Surrogate-model predictions

crystal	functional	remark	result
cubic Ta(110)/tetragonal MnPt(001) interface	ML-estimated r²SCAN+rVV10	-	ideal work of separation (W_sep) 4.66 J m⁻²
tetragonal WSi2(001)/cubic KMgF3(100) interface	ML-estimated r²SCAN+rVV10	this method failed a lab check: work of separation	ideal work of separation (W_sep) 0.51 J m⁻²
Fm-3m BaO(100) on P-4m2 AlGaAs2(100) [zincblende (110)]	ML-estimated r²SCAN+rVV10	-	ideal work of separation (W_sep) 0.99 J m⁻²
cubic Cr(100)/hexagonal WC(10-10) interface	ML-estimated r²SCAN+rVV10	-	ideal work of separation (W_sep) 4.86 J m⁻²
tetragonal AlInP2(112) [zincblende (110)]/tetragonal BaTe2(112) interface	ML-estimated r²SCAN+rVV10	-	ideal work of separation (W_sep) 0.71 J m⁻²
cubic ScB12(111)/cubic HfW2(111) interface	ML-estimated r²SCAN+rVV10	-	ideal work of separation (W_sep) 7.84 J m⁻²
cubic LuPd(100)/orthorhombic BiGaO3(100) interface	ML-estimated r²SCAN+rVV10	this method failed a lab check: work of separation	ideal work of separation (W_sep) 3.62 J m⁻²
cubic Rh(100)/cubic SrCl2(111) interface	ML-estimated r²SCAN+rVV10	this method failed a lab check: work of separation	ideal work of separation (W_sep) 0.74 J m⁻²
orthorhombic FeAl6(100)/tetragonal AgInS2(101) interface	ML-estimated r²SCAN+rVV10	this method failed a lab check: work of separation	ideal work of separation (W_sep) 1.41 J m⁻²
cubic Cu(100)/tetragonal BaSe3(001) interface	ML-estimated r²SCAN+rVV10	this method failed a lab check: work of separation	ideal work of separation (W_sep) 2.06 J m⁻²
Pm-3m LaSn3(100) on R-3m YOF(0001)	ML-estimated r²SCAN+rVV10	this method failed a lab check: work of separation	ideal work of separation (W_sep) 0.64 J m⁻²
Pnma GeS(100) on I41/amd NbBO4(110)	ML-estimated r²SCAN+rVV10	-	ideal work of separation (W_sep) 0.26 J m⁻²
tetragonal ZrS(001)/orthorhombic Pt2Ge3(201) interface	ML-estimated r²SCAN+rVV10	-	ideal work of separation (W_sep) 0.89 J m⁻²
cubic LiBr(110)/hexagonal NaO(10-10) interface	ML-estimated r²SCAN+rVV10	-	ideal work of separation (W_sep) 0.85 J m⁻²
hexagonal MgB2(10-11)/cubic LuRh2(110) interface	ML-estimated r²SCAN+rVV10	-	ideal work of separation (W_sep) 3.45 J m⁻²
tetragonal MgSiAs2(101)/tetragonal SrS2(001) interface	ML-estimated r²SCAN+rVV10	-	ideal work of separation (W_sep) 1.03 J m⁻²
Pmmn Ag3Sn(001) on Pmmn TaNi3(010)	ML-estimated r²SCAN+rVV10	-	ideal work of separation (W_sep) 3.28 J m⁻²
cubic Pd13Te3(100)/tetragonal CrO2(100) interface	ML-estimated r²SCAN+rVV10	-	ideal work of separation (W_sep) 1.58 J m⁻²
cubic Pt(111)/rhombohedral CaCN2(01-12) interface	ML-estimated r²SCAN+rVV10	this method failed a lab check: work of separation	ideal work of separation (W_sep) 1.05 J m⁻²
hexagonal AuSn(10-11)/tetragonal Nb3B2(110) interface	ML-estimated r²SCAN+rVV10	-	ideal work of separation (W_sep) 3.09 J m⁻²
orthorhombic Mo2C(101)/orthorhombic CaBr2(100) interface	ML-estimated r²SCAN+rVV10	this method failed a lab check: work of separation	ideal work of separation (W_sep) 0.8 J m⁻²
tetragonal MoO2(100)/TiO2(101) (I4_1/amd) interface	ML-estimated r²SCAN+rVV10	this method failed a lab check: work of separation	ideal work of separation (W_sep) 1.33 J m⁻²
Ir(111) bonded to NiSi2(111)	ML-estimated r²SCAN+rVV10	this method has passed no lab check, and failed one on pairs that react	separation work 4.25 J m⁻²
C2/m NbSb2(001) on P6/mmm ZrB2(10-11)	ML-estimated r²SCAN+rVV10	-	ideal work of separation (W_sep) 2.94 J m⁻²